# ML estimates for known or invented materials (not simulated directly)

Calculations on Cu$_{2}$FeGeTe$_{4}$ (#82) with ML-r2SCAN+rVV10 yield a width of the largest phonon bandgap of 21 cm-1.
Calculations on In$_{4}$Li$_{3}$W$_{2}$ (#139) with ML-r²SCAN yield a real part of the relative permittivity at 633 nm of 1.9.
Calculations on BiCr3Te2 (I4/mmm) with ML-r2SCAN+rVV10 yield a hyperbolic spectral bandwidth Δ(ħω) of 0.000 eV.
Calculations on Nd$_{3}$O$_{7}$Ta (#63) (at 300 K) with ML-r²SCAN yield a phononic thermal diffusivity of 1.11 mm²/s.